1. ScMoPdGe2 (space group C2/m): ML-DFT (r2SCAN) maximum integrated spin magnetization within an atomic sphere 0.5 μ_B